These calculated values have been blurred a little, so none is exact

When C at a site normally held by N immediately neighbouring Fe at a site normally held by Ga in wurtzite GaN in P63mc is calculated with approximate HSE06 (remark: C_N–Fe_Ga(+3) has rearranged away from the named sites; the host may rearrange around C_N(+3)), the equilibrium binding energy at the valence band's top is 1.49 eV.

When Ga on the Mg site beside a F atom occupying an O site in MgO in Fm-3m is calculated with approximate HSE06, the E(+2/0) − E_VBM is 4.67 eV.